| formula | space group | method | formation energy [eV per atom] |
|---|---|---|---|
| PdAgAu2 | P4/mmm | ML-DFT (r2SCAN) | -0.11 |
| Ba1 F12 Pb2 Ra1 | Pca2_1, #29 | ML-DFT (r2SCAN) | -2.96 |